Output of a DFT surrogate for materials that may not exist:

When LiMg6Zn3Ag7Au in Fm-3m is calculated with ML-r²SCAN, the room-temperature resistivity is 6.3 micro-ohm cm.